Machine-learning estimates, not calculations

[ML-HSE06] HfO2 (Pca21), interstitial F next to interstitial H: binding energy (F_i′ + H_i• ⇌ (F_i-H_i)×, > 0 is attractive) = 0.56 eV